Compound; Functional; Remark; Electron barrier [eV]
P-3m1 TiSe2(0001) on Pnnm In4Se3(010); ML-r2SCAN+rVV10 with HSE06 band edges; this method failed a lab check; 0.7
Fm-3m Cu(100) on F-43m TaRuSb(110); ML-r2SCAN+rVV10 with HSE06 band edges; this method failed a lab check; 0.6
Pm-3m CuAu3(100) on Fm-3m GeTe(100); ML-r2SCAN+rVV10 with HSE06 band edges; this method failed a lab check; 0.4
P-6m2 MoP(10-10) on P42/mbc PdSe(001); ML-r2SCAN+rVV10 with HSE06 band edges; this method failed a lab check; 0.2